## iridium (Ir) [P6₃/mmc, no. 194], isolated Co impurity
ML-r2SCAN meta-GGA results
ΔH_sol (elemental solute reference): 0.01 eV